Machine-learning estimates, not calculations

R-3m NaLuS2(0001) on P-3m1 SnSe2(0001) | estimated r2SCAN+rVV10 | work of separation per unit area: 0.39 J m⁻²
Fm3̄m Ag(110) covered by I4/mmm NbGa₃(101) | estimated r2SCAN+rVV10 | work of separation per unit area: 2.13 J m⁻²
P63/mmc Ti(10-11) on P-421c Pd4S(100) | estimated r2SCAN+rVV10 | work of separation per unit area: 5.3 J m⁻²
Cmcm Hf3AlN(001) on P-31m BaSb2O6(11-20) | estimated r2SCAN+rVV10 (remark: this method failed a lab check: work of separation) | work of separation per unit area: 4.04 J m⁻²
Cmcm ZrGe₂(021) covered by P6₃/mmc Co(101̄0) | estimated r2SCAN+rVV10 | work of separation per unit area: 2.88 J m⁻²
Pmc2₁ AlGaN₂(010) [wurtzite (10-10)] covered by P4/mbm Nb₃B₂(100) | estimated r2SCAN+rVV10 (remark: this method failed a lab check: work of separation) | work of separation per unit area: 2.85 J m⁻²
CuZn(110) on LiGaO2(010) (β-NaFeO2 structure) | estimated r2SCAN+rVV10 (remark: this method failed a lab check: a work of adhesion's change between two substrates) | interface separation energy: 1.23 J m⁻²
P6/mmm YCu5(0001) on R-3 NiTiO3(0001) | estimated r2SCAN+rVV10 (remark: this method failed a lab check: work of separation) | work of separation per unit area: 2.39 J m⁻²
P4̄2₁m BaS₃(001) covered by P4/nmm Ta₂Se(001) | estimated r2SCAN+rVV10 (remark: this method failed a lab check: work of separation) | work of separation per unit area: 0.31 J m⁻²
Pnma BaCu2Se2(101) on Pnma BaBr2(001) | estimated r2SCAN+rVV10 | work of separation per unit area: 0.57 J m⁻²
P6₃mc AlN(0001)B covered by Pm3̄m Ti₃InN(111) | estimated r2SCAN+rVV10 (remark: this method failed a lab check: work of separation) | work of separation per unit area: 3.5 J m⁻²
P42/mnm IrO2(100) on I4/mcm V5Si3(110) | estimated r2SCAN+rVV10 | work of separation per unit area: 5.57 J m⁻²
Pnma Ni₃B(001) covered by R3̄m PdCoO₂(011̄2) | estimated r2SCAN+rVV10 | work of separation per unit area: 2.56 J m⁻²
R3̄c NdAlO₃(101̄4) covered by P3̄m1 CaCd₂Sb₂(011̄1) | estimated r2SCAN+rVV10 | work of separation per unit area: 0.65 J m⁻²
P6₃/mmc GaSe(0001) covered by P6₃/mmc Sr(0001) | estimated r2SCAN+rVV10 (remark: this method failed a lab check: work of separation) | work of separation per unit area: 0.8 J m⁻²
P4/nmm NdOCl(001) covered by Im3̄m Nb(110) | estimated r2SCAN+rVV10 (remark: this method failed a lab check: work of separation) | work of separation per unit area: 0.81 J m⁻²